Estimated by a model fitted to DFT

Q: What does ML-r2SCAN+rVV10 give for orthorhombic VB(010)/rhombohedral KLuS₂(101̄1) (remark: this method failed a lab check: work of separation)?
A: The work of separation W_sep is 1.08 J/m².

Task: estimate the ML-r2SCAN+rVV10 result for delafossite PtCoO₂(0001)/trigonal Ge₂As₂Te₅(0001) (remark: this method failed a lab check: work of separation).
Answer: work of separation W_sep 3.08 J/m²